According to ML-r²SCAN, the (010) face of Ga2Se3 (gallium(III) selenide) [Cc, #9] has a surface energy σ of 0.41 J/m².

According to ML-GGA-PBEsol, the (211) surface of Sc5CN4 [I4/m] has a surface energy σ of 1.57 J/m².

At the ML-r2SCAN+D4 level, the (20-21) surface of Ti6IrP2 [P-62m] shows a surface energy σ of 2.17 J/m².

According to ML-r²SCAN, the (100) face of Pt2VSe4 [C2/m, #12] has a surface energy σ of 0.40 J/m².

At the ML-r2SCAN+U level, the (010) surface of LuO2 [Pnma] shows a surface energy σ of 1.28 J/m².

At the ML-r²SCAN level, the (0001) face of Hf4TaC5 [R-3m, #166] shows a surface energy σ of 3.68 J/m².

According to ML-r2SCAN+rVV10, the (01-15) face of Na4Sb4TeS7 [R3m, #160] has a surface energy σ of 0.40 J/m².

According to ML-r²SCAN, the (100) face of SrTa2H7 [I41md, #109] has a surface energy σ of 0.86 J/m².

At the ML-r²SCAN level, the (010) surface of Ca2Cu3 [Imm2] shows a surface energy σ of 0.75 J/m².

At the ML-r²SCAN level, the (111) face of Ca6Co4Cu3NiTe18 [I-42m, #121] shows a surface energy σ of 0.39 J/m².

According to ML-r2SCAN+rVV10, the (101) face of Ba3AlO3NHF [P212121, #19] has a surface energy σ of 0.84 J/m².

At the ML-r²SCAN level, the (021) surface of GaAlO2 [Pbca] shows a surface energy σ of 0.82 J/m².

According to ML-GGA-PBEsol, the (110) face of Lu2Cu3BO6 [I-42d, #122] has a surface energy σ of 0.83 J/m².

At the ML-r2SCAN+U+rVV10 level, the (010) face of Tl2CuO4 [Fddd, #70] shows a surface energy σ of 0.88 J/m².

According to ML-r²SCAN, the (11-1) face of Pd11Se7Ge2 [P1, #1] has a surface energy σ of 0.67 J/m².

According to ML-r²SCAN, the (100) surface of Zr4Co4Ge7 [I4/mmm] has a surface energy σ of 1.77 J/m².

According to ML-r²SCAN, the (011) surface of Er2PtGa [Pmc21] has a surface energy σ of 1.30 J/m².

At the ML-r2SCAN+rVV10 level, the (10-1) face of InAlS3 [Cc, #9] shows a surface energy σ of 0.60 J/m².

According to ML-r2SCAN+rVV10, the (110) surface of Cs8RbBr3O2 [C2/c] has a surface energy σ of 0.15 J/m².

At the ML-r2SCAN+rVV10 level, the (10-11) face of KBiTe2 [P63/mmc, #194] shows a surface energy σ of 0.41 J/m².

According to ML-r²SCAN, the (11-21) face of La2Zr5Al6Fe8Au [P6/mmm, #191] has a surface energy σ of 1.74 J/m².

According to ML-r2SCAN+rVV10, the (10-10) face of LaZr5 [P-6m2, #187] has a surface energy σ of 1.64 J/m².

According to ML-r²SCAN, the (100) face of Al4O3 [I4/m, #87] has a surface energy σ of 0.72 J/m².

According to ML-r²SCAN, the (210) face of Zr4Ag3Si20 [P-43n, #218] has a surface energy σ of 1.14 J/m².

At the ML-r²SCAN level, the (0001) face of Fr2PbF6 [P-3m1, #164] shows a surface energy σ of 0.13 J/m².

At the ML-r²SCAN level, the (100) face of Ga8Ti7OsO28 [P1, #1] shows a surface energy σ of 0.90 J/m².

At the ML-r2SCAN+rVV10 level, the (010) face of Tl2Hg3Se4 [C2/c, #15] shows a surface energy σ of 0.35 J/m².

At the ML-r2SCAN+D4 level, the (01-1) face of P4O10 (phosphorus pentoxide) [P-1, #2] shows a surface energy σ of 0.41 J/m².

At the ML-GGA-PBEsol level, the (101) face of SmCr2C3 [Immm, #71] shows a surface energy σ of 2.11 J/m².

According to ML-r²SCAN, the (110) face of CaPd2 [Cmcm, #63] has a surface energy σ of 1.17 J/m².

According to ML-r²SCAN, the (311) face of Ca2Ag3In2 [C2/m, #12] has a surface energy σ of 0.73 J/m².

According to ML-r²SCAN, the (103) face of Zr6In5Ga [Immm, #71] has a surface energy σ of 1.46 J/m².